Zr₂ScSi₃Ni₂Pd₂ (I4/mmm, no. 139) | ML-r²SCAN | C44 86 GPa
Sr-Fe-Ni-Pd compound Sr₂FeNi₂Pd (R3̄c, no. 167) | ML-r²SCAN | C44 26 GPa
ScPd₂Ge₃ (scandium palladium germanide) (C2, no. 5) | ML-r²SCAN | C44 40 GPa
AgBiTe₂ (silver bismuth telluride) (R3̄m, no. 166) | ML-r²SCAN | C44 21 GPa
Au2O(GeO3)2 (Pba2) | ML-r²SCAN+rVV10 and r²SCAN | C44 16 GPa
TiCr₂P (titanium chromium phosphide) (Cmcm, no. 63) | ML-r²SCAN | C44 116 GPa
Ca-Ga-Rh compound Ca₂GaRh (R3m, no. 160) | ML-r²SCAN+rVV10 | C44 7 GPa
Ba₄NaLiRe₂O₁₂ (Fm3̄m, no. 225) | ML-r²SCAN | C44 57 GPa
Lu₄Hf₄ScC₂O₁₀ (P4/nmm, no. 129) | ML-r²SCAN | C44 79 GPa
C₁₂H₆O₂Tc₂ (P2₁/c, no. 14) | ML-r²SCAN+rVV10 | C44 15 GPa
V-Cr-Mn compound V₆Cr₅Mn (Imma, no. 74) | ML-r²SCAN | C44 51 GPa
Pr₂Mg₂O₅ (praseodymium magnesium oxide) (Pbam, no. 55) | ML-r²SCAN | C44 82 GPa